Estimates for ideal, clean interfaces

According to surrogate r²SCAN+rVV10, cubic Fe<sub>3</sub>Al (110)/monoclinic Nb<sub>2</sub>Se (001) has an interfacial work of separation of 2.08 J m⁻².
According to surrogate r²SCAN+rVV10, tetragonal Ta<sub>2</sub>Se (001)/cubic Ca<sub>3</sub>SnO (110) (remark: this method failed a lab check: work of separation) has an interfacial work of separation of 0.75 J m⁻².
According to surrogate r²SCAN+rVV10, Ba (110) in contact with MoN (0001) (remark: this method has passed no lab check, and failed one on pairs that react) has an interfacial work of separation of 2.67 J m⁻².
According to surrogate r²SCAN+rVV10, orthorhombic Ni<sub>2</sub>Ge (100)/cubic ZrN (100) has an interfacial work of separation of 2.55 J m⁻².
At the surrogate r²SCAN+rVV10 level, cubic Fe<sub>3</sub>Si (111)/orthorhombic Cs<sub>2</sub>Se<sub>3</sub> (110) (remark: this method failed a lab check: work of separation) shows an interfacial work of separation of 0.95 J m⁻².
According to surrogate r²SCAN+rVV10, Fd-3m MgAl2O4(110) on Fm-3m RbCl(110) has an interfacial work of separation of 0.53 J m⁻².
At the surrogate r²SCAN+rVV10 level, hexagonal YSF (10-10)/cubic BeTe (110) shows an interfacial work of separation of 0.7 J m⁻².
At the surrogate r²SCAN+rVV10 level, hexagonal WS<sub>2</sub> (0001)/tetragonal CaWO<sub>4</sub> (101) shows an interfacial work of separation of 0.34 J m⁻².
According to surrogate r²SCAN+rVV10, Mo (110) in contact with Ni<sub>2</sub>B (101) (remark: this method has passed no lab check, and failed one on pairs that react) has an interfacial work of separation of 4.98 J m⁻².
At the surrogate r²SCAN+rVV10 level, Pm-3m YPd3(111) on R-3m Cs2O(0001) (remark: this method failed a lab check: work of separation) shows an interfacial work of separation of 0.59 J m⁻².
According to surrogate r²SCAN+rVV10, cubic Sc<sub>3</sub>InN (100)/tetragonal ZrSiS (001) has an interfacial work of separation of 1.61 J m⁻².
At the surrogate r²SCAN+rVV10 level, Pt<sub>3</sub>Sn (111) in contact with W<sub>2</sub>B (101) (remark: this method has passed no lab check, and failed one on pairs that react) shows an interfacial work of separation of 4.18 J m⁻².
At the surrogate r²SCAN+rVV10 level, hexagonal YCo<sub>5</sub> (11-21)/hexagonal BeO (11-20) (remark: this method failed a lab check: work of separation) shows an interfacial work of separation of 1.44 J m⁻².
At the surrogate r²SCAN+rVV10 level, Fd-3m ZnAl2S4(100) on Pm-3m Ca3BiN(110) shows an interfacial work of separation of 0.8 J m⁻².
According to surrogate r²SCAN+rVV10, cubic ErMg (100)/cubic PtAl (100) has an interfacial work of separation of 3.1 J m⁻².
According to surrogate r²SCAN+rVV10, hexagonal NbGe<sub>2</sub> (0001)/cubic Ag (100) has an interfacial work of separation of 2.14 J m⁻².